compound, space group, method, Im(ε) at 633 nm
rhombohedral Sc3Ag2Al7, R-3m, ML-r2SCAN, 30